# Learned estimates of DFT results for possibly hypothetical materials (not first-principles results)

Q: What does an ML model of a dielectric-dependent hybrid+SOC give for the interface of KNbO$_{3}$ with LaAl$_{0.25}$Ga$_{0.75}$O$_{3}$ on LSAT(001) (remark: this method failed a lab check)?
A: The CBM of LaAl$_{0.25}$Ga$_{0.75}$O$_{3}$ relative to KNbO$_{3}$ is 2.86 eV.

Task: estimate the ML-r2SCAN+rVV10 result for amorphous Ta38B33Ti20La9 oxide (remark: a learned potential made the glass).
Answer: ΔE$_{form}$ -3.01 eV/atom

Task: estimate the ML model of the study of adsorption in HSE06 (starting from r2SCAN's structures) result for the Ti$_{3}$Ta$_{3}$Sb$_{2}$ (10$\bar{1}$1) surface (space group R32).
Answer: ΔE_H* (HSE06) -1.24 eV

Task: estimate the ML-r2SCAN+rVV10 with HSE06 band edges result for TaAs(103) (I4$_{1}$md)/SnSe$_{2}$(0001) (P$\bar{3}$m1) (remark: this method failed a lab check).
Answer: electron Schottky barrier 0.17 eV

Q: What does ML-r2SCAN+rVV10 give for P-3m1 Ac2O3(0001) on Fm-3m SrS(100) (remark: this method failed a lab check)?
A: The ideal work of separation is 0.65 J/m^2.

Task: estimate the ML-r²SCAN result for the CaCr$_{2}$(P$_{2}$O$_{7}$)$_{2}$ (1 2 $\bar{1}$) surface (space group P1).
Answer: γ$_{surf}$ 0.96 J/m^2

Task: estimate the ML-r²SCAN result for the IrAl$_{2}$ (1 1 0) surface (space group Fm$\bar{3}$m).
Answer: γ$_{surf}$ 1.59 J/m^2

Task: estimate the ML-HSE06 result for Cl on S's site in BaB2S4 (space group Cccm) (remark: further charges may be stable).
Answer: charge-state transition level (+/0) referenced to the VBM 2.60 eV

Q: What does ML-r2SCAN+rVV10 give for Gd4SiS3 (space group I4/mmm)?
A: The G is 58 GPa.

Task: estimate the ML-r2SCAN+rVV10 result for Ga$_{2}$SnS$_{6}$ (space group P3m1) (temperature: 300).
Answer: r2SCAN-BTE orientationally averaged lattice thermal conductivity at 300 K in the isotopically pure limit 5.2 W m-1 K-1

Q: What does ML-r²SCAN give for amorphous SiO2-Al2O3-MgO-SrO (molar ratio 50.3:11.7:19:19) (remark: a learned potential made the glass)?
A: The energy of formation per atom is -3.07 eV/atom.

Q: What does ML-r2SCAN+rVV10 with HSE06 band edges give for InGaO$_{3}$(0001) (P6$_{3}$/mmc) deposited on CuGaS$_{2}$(101) (I$\bar{4}$2d)?
A: The VBM of InGaO$_{3}$ relative to CuGaS$_{2}$ is -2.72 eV.

Q: What does an ML model of a dielectric-dependent hybrid+SOC give for the interface of YAlO$_{3}$ with LaAlO$_{3}$ on NaNbO$_{3}$(001) (remark: this method failed a lab check)?
A: The VBM of YAlO$_{3}$ relative to LaAlO$_{3}$ is -0.21 eV.

Task: estimate the ML-r²SCAN result for Y6Te2AsP2 (space group Cmcm).
Answer: plasma frequency 2.24 eV

Task: estimate the ML-r²SCAN result for RbLaSiO4 (space group P212121) (temperature: 300).
Answer: r2SCAN-BTE orientationally averaged lattice thermal conductivity at 300 K in the isotopically pure limit 1.86 W m-1 K-1

Q: What does ML-r2SCAN with HSE06 band edges give for a VPt$_{3}$/diamond(110) Schottky contact (remark: this method failed a lab check)?
A: The electron Schottky barrier is 4.22 eV.